Approximate values: calculated results with some random noise added.

Result for the interface between Ca (001) and W$_{2}$C (111) (ζ-Fe2N type), approximate r²SCAN+rVV10 level, work of separation: about 2.34 J/m².
If you need the work of separation for NdHg (111) (Pm$\bar{3}$m) on Co (0001) (P6$_{3}$/mmc), approximate r²SCAN+rVV10 gives about 2.41 J/m².
For Pm-3m YMg(111) on P3121 IrGe4(0001), we find the approximate r²SCAN+rVV10 work of separation to be about 2.96 J/m².
The approximate r²SCAN+rVV10 result for the work of separation of the interface between Rh (111) and LaAlO$_{3}$ (10$\bar{1}$0) (rhombohedral perovskite type) (remark: this method failed a lab check: a work of adhesion's change between two substrates) is about 1.10 J/m².
Method: approximate r²SCAN+rVV10; property: work of separation; structure: Amm2 BaTiO3(100) on C2/m BiSe2(100); value: about 0.25 J/m².
At the approximate r²SCAN+rVV10 level, the work of separation for TiW (110) (Fd$\bar{3}$m) [bcc (110)] on BP (110) (F$\bar{4}$3m) (remark: this method failed a lab check: work of separation) is about 4.4 J/m².
We consider BaGeF$_{6}$ (10$\bar{1}$0) (R$\bar{3}$m) on Na$_{4}$OI$_{2}$ (001) (I4/mmm), for which the approximate r²SCAN+rVV10 work of separation is about 0.0 J/m².
